Machine-learning estimates (not calculations):

TiNiO3 [R-3], (0001) facet by ML-r²SCAN+rVV10 → valence band maximum below the vacuum level 5.6 eV
Co3CaO4 [P-62c], (10-10) facet by ML-r²SCAN → valence band maximum below the vacuum level 3.8 eV
CuAl2SbO6 [Pna21], (010) surface by ML-r²SCAN+rVV10 → valence band maximum below the vacuum level 5.6 eV
In3CdAsSe4 [C2221], (1 3 0) facet by ML-r²SCAN+rVV10 → valence band maximum below the vacuum level 5.7 eV
ordered In0.2Al0.8As [I-4], (1 0 2) facet by ML-r²SCAN+rVV10 → valence band maximum below the vacuum level 5.5 eV
LuAsO3 [Pnma], (0 0 1) facet by ML-r²SCAN → valence band maximum below the vacuum level 5.6 eV
W2O5 [P21], (0 0 1) facet by ML-r²SCAN+rVV10 → valence band maximum below the vacuum level 5.7 eV
Mn2SmO5 mullite, (1 1 0) facet by ML-r²SCAN+U (remark: 4f levels left out) → valence band maximum below the vacuum level 5.0 eV